Values estimated by a neural network for real and hypothetical materials (not calculations).

Mg$_{4}$Li$_{3}$Ag (#166) was studied in ML-r2SCAN, where its transverse wave speed c$_{T}$ equals 2.92 km/s. Within ML-r2SCAN, Sc$_{4}$SnC$_{2}$Bi (#187) is found to have a transverse wave speed c$_{T}$ of 3.20 km/s. Within ML-r2SCAN, HoTi$_{3}$Sn (#129) is found to have a transverse wave speed c$_{T}$ of 2.40 km/s. Ca$_{2}$NbMoO$_{6}$ (#14) was studied in ML-r2SCAN+U, where its transverse wave speed c$_{T}$ equals 4.19 km/s. Within ML-r2SCAN+U, MgBi$_{4}$P$_{4}$Se$_{8}$O$_{8}$ (#8) is found to have a transverse wave speed c$_{T}$ of 1.75 km/s. Hg$_{2}$WF$_{8}$ (#12) was studied in ML-r2SCAN+U, where its transverse wave speed c$_{T}$ equals 1.127 km/s. SrCu$_{2}$Zn$_{4}$ (#139) was studied in ML-r2SCAN, where its transverse wave speed c$_{T}$ equals 2.16 km/s. Within ML-r2SCAN, MgZrSn (Immm) is found to have a transverse wave speed c$_{T}$ of 2.91 km/s. Mg6N2Se3 (R-3c) was studied in ML-r2SCAN+rVV10, where its transverse wave speed c$_{T}$ equals 3.79 km/s. Ca$_{3}$LaRh$_{2}$O$_{9}$ (#164) was studied in ML-r2SCAN, where its transverse wave speed c$_{T}$ equals 3.44 km/s. Within ML-r2SCAN, Na$_{3}$Sc$_{2}$SbS$_{6}$ (#12) is found to have a transverse wave speed c$_{T}$ of 3.26 km/s. La$_{5}$Rh$_{3}$Ga$_{2}$ (#199) was studied in ML-r2SCAN, where its transverse wave speed c$_{T}$ equals 1.50 km/s.